Output of a DFT surrogate for materials that may not exist.

[ML-r2SCAN+rVV10] Ba2MnAs2 (Ibam), (031) surface, from the bulk band edges: VBM depth below vacuum = 2.75 eV
[ML-HSE06 hybrid DFT] LiTh2B3N6 (C2/c), (001) surface, from the bulk band edges: VBM depth below vacuum = 4.80 eV
[ML-HSE06 hybrid DFT] Zr2N2Se (Immm), (103) surface, from the bulk band edges: VBM depth below vacuum = 5.49 eV
[ML-HSE06 hybrid DFT] La3FeInS7(11-20) surface (P6_3), from the bulk band edges: VBM depth below vacuum = 4.39 eV
[ML-HSE06 hybrid DFT] Ba2SrTeO6 (C2/m), (011) surface, from the bulk band edges: VBM depth below vacuum = 4.14 eV
[ML-r2SCAN+U] HoFeO3 (Pnma), (100) surface, from the bulk band edges (remark: 4f levels left out): VBM depth below vacuum = 6.28 eV
[ML-HSE06 hybrid DFT] BaCa2MgSi2O8(01-11) surface (P-3), from the bulk band edges: VBM depth below vacuum = 5.93 eV
[ML-HSE06 hybrid DFT] LaGaAu2Se6(0 1 0) surface (Pc), from the bulk band edges: VBM depth below vacuum = 6.05 eV